# A fitted model's guesses (not first-principles results)

a-Ga80Sb20 (at.%) was studied in ML-r2SCAN+D3 (remark: a learned potential made the glass), where its predicted gap without tail states equals 1.5 eV.
Within ML-r2SCAN, Tm3Cu4Sn4 [Immm] (remark: 4f levels left out) is found to have a predicted band gap of 0.0 eV.
Within ML-r2SCAN+rVV10, non-crystalline Ga14Ge12Se16S58 (remark: a learned potential made the glass) is found to have a density of 3.1 g/cm³.
Within ML-r2SCAN+rVV10, Sr5Er4U6S23 [P4/nbm] (evaluated at temperature T = 300 K) is found to have an isotopically pure lattice thermal conductivity of 1.8 W/(m K).
Within ML-r2SCAN+rVV10 with HSE06 band edges, 1L-PbI2 in contact with Pd(100) (remark: this method failed a lab check) is found to have an electron barrier of 1.0 eV.
Within ML-r2SCAN+rVV10 with HSE06 band edges, the cubic Na2Se(111)/cubic K2SiF6(111) heterojunction is found to have a valence offset (film less substrate) of 5.8 eV.
Within ML-HSEsol, Li10Mg4WN8 [I-4m2] is found to have a predicted band gap of 3.6 eV.
In21CoRh2 [C2/m] was studied in ML-r2SCAN, where its plasma frequency equals 3.9 eV.
An interstitial Li atom (Li_i) in rocksalt cadmium monoxide (optimal growth conditions for forming the defect) was studied in ML-r2SCAN with HSE06 band edges (remark: further charges may be stable), where its formation energy with Fermi level in mid gap equals 0.2 eV.
The (010) surface of Hf5Al11CrRh2 [Pca21] was studied in ML-BEEF-vdW, on RPBE's structures, where its adsorption energy of CO by BEEF-vdW equals -1.9 eV.
Within ML-r2SCAN, K4Al2Ti5Nb4O25 [P1] is found to have a static dielectric constant of 27.
The (0001) face of potassium fluoride [P6_3/mmc] (from the bulk band edges) was studied in ML-HSE06, where its ionization energy equals 7.6 eV.